Learned estimates of DFT results for materials that may not exist (not simulated directly)

formula	symmetry	system	method	remark	result
Co3Os on amorphous SiO2	-	-	ML-DFT (r2SCAN)	a learned potential made the glass	unrelaxed work of separation 1.0 J/m²
KVO₂(GeO₄)·H₂O	P2₁/c	-	ML-hybrid DFT (HSE06)	-	estimated band gap 4.4 eV
Pt₂GaBi (1 0 1̄) surface	P2₁/m	-	ML-DFT (r2SCAN)	-	adsorption energy of NH2 by r2SCAN 0.1 eV
Ta₂GaC(0001) [P6₃/mmc] on top of GaP(111)B [F4̄3m]	-	-	ML-r2SCAN+rVV10 with HSE06 band edges	this method failed a lab check	electron barrier 1.3 eV
Sc in Cu at 800 K	-	-	ML-DFT (r2SCAN)	-	free energy of segregation to grain boundaries -0.8 eV
Fr₂NaGaF₆	R3̄m	-	ML-hybrid DFT (HSE06)	-	electronic permittivity 2.3
a-FeSiB (atomic ratio Fe:Si:B = 45:23:32)	-	-	ML-DFT (r2SCAN)	a learned potential made the glass; the modulus is about 15% above a fully relaxed glass's	Young's modulus 207 GPa
KLiLaNbO5	P4/nmm	Y on La's site, in the growth that favours it most	ML-r2SCAN with HSE06 band edges	further charges may be stable	formation energy with Fermi level in mid gap 0.4 eV
BSiS (0001) surface	R3̄m	-	ML-r2SCAN+rVV10	-	surface energy 0.1 J/m2
dizinc stannate	Imma	substitutional F on the O site	ML-r2SCAN with HSE06 band edges	further charges may be stable	transition level above valence band (+1/0) 2.8 eV
Cd5SeS4	R3m	Li on Cd's site	ML-hybrid DFT (HSE06)	further charges may be stable	transition level above valence band (+1/0) 0.0 eV
K₆CdBr₈	Fm3̄m	-	ML-hybrid DFT (HSE06)	-	electronic permittivity 2.5